Machine-learning estimates for materials that may not exist.

With ML-r2SCAN, we obtain for Sr2Ga5Ag3 intermetallic (Ibam) a predicted band gap Eg of 0.00 eV.

With ML-r²SCAN+rVV10, we obtain for K8HF4Cl3 (P1) a predicted band gap Eg of 4.31 eV.